# ML estimates (not first-principles results)

When 1L-MoTe2 contacted by AuAl2(111) is calculated with ML-r²SCAN+rVV10, the ideal work of separation (unrelaxed) is 0.63 J m⁻².
When monolayer PtSe2 on PdBi2 is calculated with ML-r²SCAN+rVV10, the ideal work of separation (unrelaxed) is 0.43 J m⁻².
We ran ML-r²SCAN+rVV10 on 1L-α-In2Se3 (octahedral In down) contacted by W(110) and found that its ideal work of separation (unrelaxed) is 5.17 J m⁻².
We ran ML-r²SCAN+rVV10 on monolayer MoSi2N4 on VS2 and found that its ideal work of separation (unrelaxed) is 0.32 J m⁻².
When monolayer SnSe2 on Nb(110) is calculated with ML-r²SCAN+rVV10, the ideal work of separation (unrelaxed) is 6.89 J m⁻².
We ran ML-r²SCAN+rVV10 on 1L-ZrSe2 contacted by NbN(100) and found that its ideal work of separation (unrelaxed) is 1.42 J m⁻².
When 1L-PtTe2 contacted by RuAl(110) is calculated with ML-r²SCAN+rVV10, the ideal work of separation (unrelaxed) is 1.86 J m⁻².
When 1L-MoS2 contacted by PdBi2 is calculated with ML-r²SCAN+rVV10, the ideal work of separation (unrelaxed) is 0.37 J m⁻².